ML-r²SCAN+rVV10 on a learned potential's paths predicts that migration of the bismuth vacancy in Ga5As2Bi8 [#164] (path: the easiest) has a barrier height for migration of 0.7 eV. ML-r²SCAN+rVV10 predicts that Pa2O2Se2S [#166] has a m_h* of 0.8 m₀. ML-HSE predicts that Cr on Hf's site in Hf3ZrS8 [R-3m] (remark: further charges may be stable) has a transition level ε(+/0) measured from the VBM of 0.0 eV. ML-HSE gives a sodium-on-boron antisite in Cs2Na2B10O17 [#15] (remark: further charges may be stable) a transition level ε(0/-) measured from the VBM of 2.0 eV. ML-r²SCAN predicts that the (001) YPtGe2 surface [#71] has a work function Φ of 2.9 eV. ML-r²SCAN predicts that Tb2O2S [#164] has a high-frequency dielectric constant of 4.8. ML-r²SCAN+rVV10 predicts that K2ReCl5F [I4mm] has a predicted VBM–CBM gap of 1.8 eV. ML-r²SCAN gives MnNi15Ge4 [#123] a formation energy from the elements of -0.2 eV atom⁻¹.